Note: every value here is a machine-learned estimate of the named method's result; none was calculated or measured. Some random noise has been added.

In the case of the nearest-neighbour pair of Fe substituting for W and one Sb atom in place of a host Se atom in single-layer tungsten diselenide (remark: all defects neutral), the pairwise binding energy from ML-predicted DFT-HSE06 is 0.9 eV.
The entry for a tungsten–magnesium defect pair (W_i–Mg_Hf) in ferroelectric orthorhombic HfO2 records the ML-predicted DFT-HSE06 association energy (neutral pair from neutral constituents, energy cost of separating the pair) as about 6.4 eV.
For a vacancy on the antimony sublattice adjacent to interstitial palladium in gallium antimonide-I, the ML-predicted DFT-HSE06 association energy (neutral defects, positive if bound) is 2.69 eV.
The table lists the ML-predicted DFT-HSE06 association energy (neutral pair from neutral constituents, isolated defects minus complex) for O in an interstitial position neighboring vanadium in an interstitial position in cubic boron arsenide (F4̄3m, no. 216) as 1.2 eV.
